Estimates, from a fitted model

ML-estimated ionisation potential [eV]
Ge$_{3}$As$_{2}$: 5.04
Pm$_{2}$Se$_{3}$ [Im$\bar{3}$m, No. 229]: 6.03
NaP$_{0.01}$Cl$_{0.99}$: 7.80
BaAgSeF: 4.82
InAs$_{0.99}$N$_{0.01}$ [F$\bar{4}$3m, No. 216]: 5.43
FeCuSb$_{2}$O$_{5}$: 5.27
CsAlSe$_{3}$: 4.95
PdRh$_{2}$I$_{8}$ [P2$_{1}$/c, No. 14]: 5.92